Machine-learning estimates, not calculations

crystal	system	method	Eb (Se_O⁺⁶ + Si_Hf⁺¹ + h⁺ → (Se_O–Si_Hf)⁺⁸, isolated defects minus complex) [eV]
monoclinic hafnium(IV) oxide	Se_O–Si_Hf center	estimated HSE	2.67